Machine-learning estimates, not calculations

Calculations on a pair made of Hf incorporated on the Al sublattice and S incorporated on the O sublattice (Hf_{Al}–S_{O}) in sapphire (Al2O3) with ML-HSE06 yield a pairing energy (Fermi level at the valence band maximum, positive means attraction) of -1.2 eV. With estimated HSE06, we obtain for a pair made of an interstitial Cl atom and an interstitial O atom (Cl_{i}–O_{i}) in diamond cubic Si a pairing energy (Cl_{i}^• + O_{i}^× → (Cl_{i}–O_{i})^•, positive means attraction) of 0.72 eV. Calculations on a pair made of an interstitial Be atom and an interstitial Na atom (Be_{i}–Na_{i}) in alpha-GaN with ML-estimated HSE06 (remark: shallow levels aren't counted) yield a charge-state transition level (3+/+) referenced to the VBM of 2.89 eV. With ML-estimated HSE06, we obtain for a pair made of N incorporated on the O sublattice and S incorporated on the O sublattice (N_{O}–S_{O}) in o-HfO2 (Pca21, orthorhombic) a pairing energy (N_{O}′ + S_{O}^× → (N_{O}–S_{O})′, positive means attraction) of 0.09 eV. With surrogate HSE06, we obtain for a pair made of S on the W site and Zr incorporated on the W sublattice (S_{W}–Zr_{W}) in 2H-WS2 (P63/mmc, hexagonal) (remark: shallow levels aren't counted) a charge-state transition level (-/2-) referenced to the VBM of 0.62 eV. Calculations on v_{P}-mediated N_{P} diffusion in zinc-blende GaP (F-43m, cubic) (charge state -2) with surrogate HSE06 yield a migration barrier of 2.55 eV. Calculations on v_{Si}-mediated I_{Si} diffusion in 3C-SiC (F-43m, cubic) (charge state +1) with estimated r2SCAN yield a migration barrier of 5.76 eV. Calculations on a pair made of a missing O atom and an interstitial Li atom (v_{O}–Li_{i}) in hexagonal La2O3 with ML-estimated HSE06 yield a pairing energy (v_{O}^× + Li_{i}^• → (v_{O}–Li_{i})^•, positive means attraction) of 0.39 eV. Calculations on Cl on P's site next to interstitial H in zinc-blende InP (F-43m) with ML-HSE06 (remark: shallow levels aren't counted) yield a charge-state transition level (3+/+) referenced to the VBM of 0.36 eV. With surrogate HSE06, we obtain for a pair made of B incorporated on the Si sublattice and Fe incorporated on the Si sublattice (B_{Si}–Fe_{Si}) in beta-Si3N4 (P63/m, hexagonal) a pairing energy (B_{Si}′ + Fe_{Si}′ → (B_{Si}–Fe_{Si})′′, positive means attraction) of -0.35 eV. With estimated HSE06, we obtain for Cu migration by the interstitial mechanism in MgO (Fm-3m) (rock-salt, charge +2) a migration barrier of 0.52 eV. With ML-predicted HSE06, we obtain for a pair made of As incorporated on the Al sublattice and Hf incorporated on the Al sublattice (As_{Al}–Hf_{Al}) in wurtzite AlN (remark: shallow levels aren't counted) a charge-state transition level (2-/3-) referenced to the VBM of 5.45 eV.